Estimates, from a fitted model

For each compound: ML-estimated microhardness [GPa]; ML-estimated thermal conductivity k [W/(m K)]
La3Fe5O12: 8, 4.32
BaOs0.25Ir0.75O3: 7.8, 1.86
Nd3Al5O12: 15, 8.3
zirconium monogermanide (ZrGe): 8, 16.2
Fe3Mo: 7.8, 16.4
AgAuNiPtRu: 2.6, 25.2
AlH2Sb4Se3: 1.8, 1.36
Zr0.9Y0.1O1.926: 14, 2.93
CIr6Sc2: 9, 16.7
Ag13SiSr2: 2.8, 41.8
O3SmY: 7.5, 2.53
Sc0.75Y0.25H1.88: 4.9, 40.1
Ce0.02Sr0.98: 0.32, 29.8
Nb2In0.25Sn0.75C: 3.7, 15.4
C3RuTa4: 11, 22.1
V0.54Lu0.54Nb0.9Cr4.02: 9, 23.4